Properties predicted by machine learning for materials that may not exist (not first-principles results)

According to ML-r2SCAN+rVV10, the (102) surface of Mg2TeSe (I-42d) (from the bulk band edges) has an E_vac − E_VBM of 6.2 eV. According to ML-DFT-HSE06, a (11-1)-oriented surface of Y2IrO5 (#2) (from the bulk band edges) has an E_vac − E_VBM of 5.4 eV. At the ML-DFT-HSE06 level, a (311)-oriented surface of AsZnSe (#12) (from the bulk band edges) shows an E_vac − E_VBM of 5.3 eV. At the ML-DFT-HSE06 level, a (0001)-oriented surface of K2VTe3O12 (#166) (from the bulk band edges) shows an E_vac − E_VBM of 5.7 eV. According to ML-DFT-r2SCAN, a (010)-oriented surface of WTe8Se7O32 (#1) (from the bulk band edges) has an E_vac − E_VBM of 7.1 eV. According to ML-DFT-r2SCAN, a (100)-oriented surface of FeSbTe (#4) (from the bulk band edges) has an E_vac − E_VBM of 4.9 eV. According to ML-DFT-HSE06, a (110)-oriented surface of ZnGeN2 (#33) (from the bulk band edges) has an E_vac − E_VBM of 7.0 eV. According to ML-DFT-HSE06, a (11-1)-oriented surface of Al2Ge2O7 (#15) (from the bulk band edges) has an E_vac − E_VBM of 9.1 eV. According to ML-DFT-r2SCAN, a (100)-oriented surface of RuGaTe (#4) (from the bulk band edges) has an E_vac − E_VBM of 4.8 eV. At the ML-DFT-HSE06 level, a (001)-oriented surface of La2OS2 (#12) (from the bulk band edges) shows an E_vac − E_VBM of 6.3 eV. According to ML-DFT-r2SCAN, a (10-11)-oriented surface of LiBaP (#194) (from the bulk band edges) has an E_vac − E_VBM of 2.4 eV. According to ML-DFT-r2SCAN, a (010)-oriented surface of Sr4Sn3Se10 (#64) (from the bulk band edges) has an E_vac − E_VBM of 4.9 eV. At the ML-DFT-HSE06 level, a (2-1-13)-oriented surface of Rb6O2Se (#157) (from the bulk band edges) shows an E_vac − E_VBM of 2.4 eV. According to ML-DFT-r2SCAN, a (011)-oriented surface of CuHfZr3Ta3O16 (#1) (from the bulk band edges) has an E_vac − E_VBM of 5.4 eV. At the ML-r2SCAN+rVV10 level, a (001)-oriented surface of RbAlCl4 (#62) (from the bulk band edges) shows an E_vac − E_VBM of 8.1 eV. At the ML-DFT-HSE06 level, a (010)-oriented surface of Bi(H2PO2)3·H2O (#2) (from the bulk band edges) shows an E_vac − E_VBM of 7.6 eV.